Estimates for ideal, clean interfaces

ScN(100)/K₂MgH₄(001) interface by surrogate r2SCAN+rVV10 → separation work 0.4 J/m²
CuScO₂(112̄0)/AlP(100) interface by surrogate r2SCAN+rVV10 → separation work 2.2 J/m²